Task: estimate the ML-DFT-r2SCAN result for LaOs2 on β-Ga2O3(-201).
Answer: specific interface energy γ_i -3.23 J/m^2

Q: What does ML-DFT-r2SCAN give for a VPt₂ contact on GaAs (110)?
A: The specific interface energy γ_i is 0.84 J/m^2.